Task: estimate the ML-HSE06+D3 result for Sb₂STe₂ in C2/m.
Answer: enthalpy of formation -0.14 eV per atom

Q: What does ML-DFT (r2SCAN) give for Sr₃MgAlIn₉ in C2/m?
A: The estimated energy band gap is 0.00 eV.

Task: estimate the ML-DFT (r2SCAN) result for Zn3Bi2 in Ia-3.
Answer: enthalpy of formation 0.11 eV per atom

Task: estimate the ML-DFT (r2SCAN) result for the (20-1) surface of LiSrMgSiN3 in C2/m.
Answer: valence band maximum below the vacuum level 2.91 eV